Ga₃ZnAg₄Ca₂ (P-4m2)
functional: ML-r²SCAN
real part ε1 of the complex permittivity for 633 nm light: -16.5

AlCeC₁₄ (Imma)
functional: ML-r²SCAN
real part ε1 of the complex permittivity for 633 nm light: 1.4

Zn₃Au₇ (C2/m)
functional: ML-r²SCAN
real part ε1 of the complex permittivity for 633 nm light: -15.4

FeLa₂ (P4₂/mnm)
functional: ML-r²SCAN
real part ε1 of the complex permittivity for 633 nm light: -4.0